Predictions of a model fitted to DFT for possibly hypothetical materials

| Compound | Symmetry | Theory | Remark | Volume dependence of the magnetic moment, ∂ln m/∂ln V |
|---|---|---|---|---|
| Cu3SF2 | Imm2 | ML-r²SCAN | - | 0.48 |
| monoclinic Li10Ta2Ti10V3N25 | P2/c, monoclinic | ML-r²SCAN | - | 2.72 |
| HfCo2O6 | Cmce | ML-r²SCAN+U+rVV10 | - | 1.02 |
| V3Fe3As8P4O42 | P21 | ML-r²SCAN+U | - | 0.01 |
| orthorhombic Sc6Co5Rh | Cmmm, orthorhombic | ML-r²SCAN | - | 2.19 |
| cubic Ba2SmReO6 | Fm-3m, cubic | ML-r²SCAN+U | 4f moments left out | 0.19 |
| rhombohedral MgMnAl2O6 | R3, rhombohedral | ML-r²SCAN+U | - | 0.43 |
| Y11V12O36 | P1 | ML-r²SCAN+U | - | 0.24 |
| tetragonal CaMnF4 | I4_1/a, tetragonal | ML-r²SCAN+U | - | 0.02 |
| orthorhombic CaMo2B6 | Immm, orthorhombic | ML-r²SCAN | - | 4.38 |
| hexagonal Fe(ClO3)3 | P6_3, hexagonal | ML-r²SCAN | - | 0.02 |
| tetragonal Ga5Ni5Pd6Rh9 | P4mm, tetragonal | ML-r²SCAN | - | 1.16 |